B4As3P [P-43m, #215], As–B exchange defect, charge: 0 by ML-r²SCAN -> total energy change on exchanging the positions of two nearby atoms 3.36 eV
Sn2Fe3Si [P63/mmc, #194], Fe–Si exchange defect, charge: 0 by ML-r²SCAN -> total energy change on exchanging the positions of two nearby atoms 1.70 eV
CaNbF7 [P21/m, #11], Nb–Ca exchange defect, charge: 0 by ML-r²SCAN -> total energy change on exchanging the positions of two nearby atoms 4.29 eV
YIr3 [Pm-3m], Ir and Y on each other's sites, charge: 0 by ML-r²SCAN -> total energy change on exchanging the positions of two nearby atoms 2.53 eV